These calculated values have been blurred a little, so none is exact

At the approximate HSE06 level, the nearest-neighbour pair of a single H interstitial and the V_Zr defect in HfZrO4 [Pc] (an ordered alloy) (remark: the host may rearrange around v_Zr–H_i(+1); the host may rearrange around v_Zr–H_i(0)) shows a ε(+1/0) above the valence band maximum of 0.9 eV. According to approximate HSE06, Ca on Al's site next to F on O's site in α-Al2O3 [R-3c] has an energy released by the reaction Ca_Al(+1) + F_O(+1) → Ca_Al–F_O(+2) of 0.32 eV.